Surrogate-model predictions

Within ML-estimated HSE06, Mg on Ga's site next to W on Ga's site in wurtzite GaN (remark: shallow levels aren't counted) is found to have a ε(+1/0) above the valence band maximum of 2.34 eV. Within ML-predicted HSE06, a vacant Al site adjacent to As occupying one N site in wurtzite AlN is found to have a fixed-charge binding energy (q = 0) of 4.35 eV. Within estimated HSE06, one Hf atom in place of a host Zr atom and the Na interstitial on neighbouring sites in baddeleyite (ZrO2) (remark: shallow levels aren't counted) is found to have a +1/-1 level, VBM-referenced of 5.1 eV. Within surrogate r2SCAN, migration of interstitial antimony in SiO2 (P3221) (α-quartz, charge +5) is found to have a migration barrier of 1.75 eV. Within ML-estimated HSE06, a nearest-neighbor pair of interstitial K and Na in place of one In atom in crystalline InGaZnO4, with Ga and Zn ordered in rows (remark: shallow levels aren't counted) is found to have a ε(+1/0) measured down from the conduction band edge of 2.65 eV. Mn migration by the interstitial mechanism in Si2N2O (Cmc21) (orthorhombic, charge +3) was studied in estimated r2SCAN, where its migration barrier equals 0.64 eV. Within ML-predicted r2SCAN, N on the Si site paired with a Si vacancy in charge state +2 in SiC (3C) is found to have a migration barrier of 6.98 eV. A F interstitial paired with interstitial O in HfZrO4 (Pc) (an ordered alloy) was studied in estimated HSE06, where its fixed-charge binding energy for F_i(0) + O_i(+2) → F_i–O_i(+2) equals 0.6 eV. The 1NN complex of a single O interstitial with Lu at a site normally held by Hf in baddeleyite-type HfO2 was studied in estimated HSE06 (remark: shallow levels aren't counted), where its -1/-3 thermodynamic level (from VBM) equals 2.7 eV. One Li atom in an interstitial position directly beside a single Ga vacancy in β-Ga2O3 was studied in ML-predicted HSE06, where its defect-pair binding energy for v_Ga(0) + Li_i(+1) → v_Ga–Li_i(+1) equals 1.5 eV. Substitutional Sc on the Al sublattice beside Cl at an O site in α-Al2O3 (R-3c) was studied in ML-estimated HSE06, where its pair binding energy (Cl_O(+1) + Sc_Al(-1) → Cl_O–Sc_Al(0)) equals 1.03 eV. The first-neighbour pair formed by a single Al atom replacing Mo and a single C atom replacing S in 2H-MoS2 (P63/mmc) was studied in estimated HSE06 (remark: shallow levels aren't counted), where its -1/-2 level, VBM-referenced equals 0.69 eV. Within ML-predicted HSE06, a complex of the F interstitial and the Re_In substitutional defect at nearest-neighbour separation in bixbyite In2O3 is found to have a binding energy of the neutral pair of 2.21 eV. Within ML-predicted r2SCAN, Ga on N moving with a neighbouring V_N in TiN (Fm-3m) (rock-salt) is found to have a migration barrier of 4.34 eV. Within ML-estimated HSE06, the first-neighbour pair formed by the Cr interstitial and substitutional S on the Ge site in diamond-cubic Ge (Fd-3m) (remark: shallow levels aren't counted) is found to have a position of the +2/+1 level above the VBM of 0.13 eV. A nearest-neighbor pair of a Mn interstitial and Si on the O site in cubic Y2O3 was studied in surrogate HSE06 (remark: shallow levels aren't counted), where its CBM-referenced depth of ε(+8/+6) equals 4.15 eV. Within ML-HSE06, substitutional Ti on the La site in the first coordination shell of As substituting for O in rhombohedral perovskite LaAlO3 (remark: shallow levels aren't counted) is found to have a +8/+6 ionization level above the VBM of 0.37 eV. B on the Ce sublattice with Ca occupying one Ce site as its nearest neighbour in ceria (CeO2) was studied in surrogate HSE06, where its binding energy (positive if they attract) (B_Ce(0) + Ca_Ce(0) → B_Ce–Ca_Ce(0)) equals 1.21 eV. Within ML-predicted r2SCAN, substitutional Li on the Si sublattice diffusing with a Si vacancy carrying total charge +1 in silicon is found to have a rate-limiting migration barrier of 1.39 eV. F_int carrying total charge +1 in SrTiO3 (tetragonal) was studied in estimated r2SCAN, where its migration enthalpy equals 1.68 eV. A complex of a Sc_C substitution and a cobalt interstitial in diamond (C) was studied in surrogate HSE06, where its stabilization energy of the pair in Sc_C(-1) + Co_i(+1) → Sc_C–Co_i(0) equals 2.14 eV. The -1 state of H_i in GeO2 (P3121) (α-quartz) was studied in surrogate HSE06, where its migration barrier equals 0.77 eV. Within ML-HSE06, substitutional Zn on the Ga site and Sr occupying one Ga site side by side in zinc-blende GaAs is found to have a binding energy (attraction positive) for Sr_Ga(+1) + Zn_Ga(-1) → Sr_Ga–Zn_Ga(0) of 0.41 eV. Within ML-estimated HSE06, substitutional Sc on the Si sublattice next to a N atom at an interstitial site in zircon (ZrSiO4) (remark: shallow levels aren't counted) is found to have a charge transition level (+1/0) below the conduction band minimum of 4.22 eV. Sn substituting Zn and migrating via a Zn vacancy in the -2 charge state in ZnSe (F-43m) (zinc-blende) was studied in surrogate HSE06, where its migration barrier equals 1.64 eV. Within ML-estimated HSE06, the C_Al-V_Al pair in the -2 charge state in AlAs (F-43m) (zinc-blende) is found to have a diffusion barrier of 2.81 eV. A single Be interstitial as a nearest neighbour of a single Ni interstitial in wurtzite ZnO was studied in surrogate HSE06, where its pair binding energy (Be_i(+2) + Ni_i(0) → Be_i–Ni_i(+2)) equals 0.17 eV. The Ge_Ca-Ta_Ca complex in fluorite CaF2 was studied in ML-predicted HSE06 (remark: shallow levels aren't counted), where its +1/-1 charge-state transition energy above the VBM equals 7.12 eV.